Surrogate-model predictions

ML-predicted r2SCAN+rVV10 gives Pnma BiF3(100) on I-42d CuGaS2(110) a work of interfacial separation of 0.7 J m⁻². ML-predicted r2SCAN+rVV10 gives Fd-3m LuRh2(110) on Fd-3m NdMg2(110) a work of interfacial separation of 3.3 J m⁻². ML-predicted r2SCAN+rVV10 gives I4/mmm WSi2(001) on P-421c Pd4S(001) a work of interfacial separation of 4.6 J m⁻². ML-predicted r2SCAN+rVV10 gives ScSi(111)/Zr₃Te(110) a work of interfacial separation of 2.9 J m⁻². ML-predicted r2SCAN+rVV10 predicts that Ir(111) on PdSi(111) (MnP structure) (remark: this method has passed no lab check, and failed one on pairs that react) has a work of separation (WoS) of 3.7 J m⁻². ML-predicted r2SCAN+rVV10 gives Nb₃Si₂(100)/Zr₂Se(100) a work of interfacial separation of 2.3 J m⁻². ML-predicted r2SCAN+rVV10 predicts that Pt₃Ge₂(001)/Cu₃PSe₄(010) (remark: this method failed a lab check: work of separation) has a work of interfacial separation of 0.8 J m⁻². ML-predicted r2SCAN+rVV10 gives Ba(110) on SrF₂(110) (fluorite type) (remark: this method failed a lab check: a work of adhesion's change between two substrates) a work of separation (WoS) of 0.5 J m⁻². ML-predicted r2SCAN+rVV10 gives TiSe(101̄0)/rhombohedral BaTiO₃(112̄0) (remark: this method failed a lab check: work of separation) a work of interfacial separation of 1.2 J m⁻². ML-predicted r2SCAN+rVV10 predicts that Ta₂Se(001)/Si₂CN₄(100) (remark: this method failed a lab check: work of separation) has a work of interfacial separation of 0.5 J m⁻². ML-predicted r2SCAN+rVV10 gives PrMg(100)/SmSI(0001) (remark: this method failed a lab check: work of separation) a work of interfacial separation of 0.8 J m⁻². ML-predicted r2SCAN+rVV10 gives Cu₃Au(111) on GaPO₄(011̄2) (berlinite type) (remark: this method failed a lab check: a work of adhesion's change between two substrates) a work of separation (WoS) of 1 J m⁻².